Estimates for ideal, clean interfaces

ML-predicted r2SCAN+rVV10 gives Pm-3m ZrRh3 (111) deposited on C2/m NbSb2 (10-1) a work of separation of 2.63 J/m².

ML-predicted r2SCAN+rVV10 gives Fm-3m Pt (110) deposited on Pm-3m KTaO3 (110) (remark: this method failed a lab check: work of separation) a work of separation of 1.52 J/m².

ML-predicted r2SCAN+rVV10 predicts that P-3m1 Zr5Te6 (11-20) deposited on Pm-3m FeCo (110) has a work of separation of 2.76 J/m².

ML-predicted r2SCAN+rVV10 predicts that Pm-3m HoRh (100) deposited on I-42d CaGeN2 (001) (remark: this method failed a lab check: work of separation) has a work of separation of 2.75 J/m².

ML-predicted r2SCAN+rVV10 predicts that CuZn(110) on Li-ended LiAlO2(101) (γ-LiAlO2 structure) (remark: this method failed a lab check: a work of adhesion's change between two substrates) has a work of separation of 0.69 J/m².

ML-predicted r2SCAN+rVV10 gives P42/mnm TaO2 (110) deposited on Pnma ZrPtGe (100) a work of separation of 2.4 J/m².

ML-predicted r2SCAN+rVV10 gives P4/nmm PbClF(001) on P-3m1 Ge2As2Te5(0001) a work of separation of 0.21 J/m².

ML-predicted r2SCAN+rVV10 predicts that Cmcm Fe3Al2Si4 (001) deposited on C2 Ni5Ge3 (110) has a work of separation of 3.65 J/m².

ML-predicted r2SCAN+rVV10 predicts that P-6m2 TaN (10-11) deposited on P-3m1 Sm2O2Se (01-11) (remark: this method failed a lab check: work of separation) has a work of separation of 2.61 J/m².

ML-predicted r2SCAN+rVV10 gives Immm Ti3B4 (001) deposited on Pnnm FeAs2 (001) (remark: this method failed a lab check: work of separation) a work of separation of 3.06 J/m².

ML-predicted r2SCAN+rVV10 predicts that P63/mmc Ti2GaN (0001) deposited on Im-3m Cs (110) has a work of separation of 0.82 J/m².

ML-predicted r2SCAN+rVV10 predicts that Pm-3m HoTl (100) deposited on P42/nmc HfO2 (001) (remark: this method failed a lab check: work of separation) has a work of separation of 2.62 J/m².

ML-predicted r2SCAN+rVV10 gives Fm-3m Au (110) deposited on Fm-3m Cu (110) a work of separation of 2.82 J/m².

ML-predicted r2SCAN+rVV10 predicts that P21/m MoTe2 (001) deposited on I4/mmm Mn2Au (110) has a work of separation of 0.99 J/m².

ML-predicted r2SCAN+rVV10 gives I41md NbAs (101) deposited on Fm-3m PbTe (110) (remark: this method failed a lab check: work of separation) a work of separation of 1.09 J/m².

ML-predicted r2SCAN+rVV10 gives P-3m1 Sm2O2Se (01-11) deposited on Fd-3m Si (100) a work of separation of 1.36 J/m².

ML-predicted r2SCAN+rVV10 gives Pm-3m FeCo(110) on R-3m KYS2(0001) (remark: this method failed a lab check: work of separation) a work of separation of 0.39 J/m².

ML-predicted r2SCAN+rVV10 predicts that P4/mmm Ba2Nb5O9 (001) deposited on Im-3m Nb (100) has a work of separation of 2.42 J/m².

ML-predicted r2SCAN+rVV10 predicts that Fd-3m TiW (110) [bcc (110)] deposited on P63/mmc Ti2AlC (0001) has a work of separation of 4.49 J/m².

ML-predicted r2SCAN+rVV10 predicts that Cmc21 Bi2SiO5 (100) deposited on Cmcm Ta3N5 (110) has a work of separation of 1.74 J/m².

ML-predicted r2SCAN+rVV10 predicts that P63/mmc Zr(0001) on Fm-3m ZrN(100) has a work of separation of 2.97 J/m².

ML-predicted r2SCAN+rVV10 gives Imm2 Cu2GeTe3 (101) deposited on Fm-3m LaMg3 (100) a work of separation of 2.08 J/m².

ML-predicted r2SCAN+rVV10 predicts that P63/mcm Zr5Ge3 (10-10) deposited on P41212 MgAs4 (100) (remark: this method failed a lab check: work of separation) has a work of separation of 2.68 J/m².

ML-predicted r2SCAN+rVV10 predicts that P63/mmc Er (10-10) deposited on P63/mmc Zr3Al3C5 (0001) has a work of separation of 3.05 J/m².

ML-predicted r2SCAN+rVV10 gives Pm-3m HfRu(110) on Pm-3m LuMg(100) a work of separation of 3.06 J/m².

ML-predicted r2SCAN+rVV10 predicts that Pm-3n V3Sn (100) deposited on P-3m1 Co2AlSi2 (0001) has a work of separation of 3.6 J/m².

ML-predicted r2SCAN+rVV10 predicts that Pm-3m BaMoO3 (111) deposited on Pm-3m SrTl (111) has a work of separation of 2.09 J/m².

ML-predicted r2SCAN+rVV10 predicts that Cc Cu2GeSe3(010) on Pa-3 SrN2O6(110) has a work of separation of 0.22 J/m².

ML-predicted r2SCAN+rVV10 gives Fm-3m Th(111) on Pnnm Pd2B(010) a work of separation of 3.34 J/m².

ML-predicted r2SCAN+rVV10 predicts that Fd-3m LuIr2 (110) deposited on Pm-3m ErMg (110) has a work of separation of 3.97 J/m².

ML-predicted r2SCAN+rVV10 predicts that Fm-3m LaH2 (111) deposited on P63/mmc SrIn2P2 (0001) (remark: this method failed a lab check: work of separation) has a work of separation of 2.4 J/m².

ML-predicted r2SCAN+rVV10 gives R-3m KSmS2 (10-14) deposited on Cmc21 BaMgF4 (010) a work of separation of 0.7 J/m².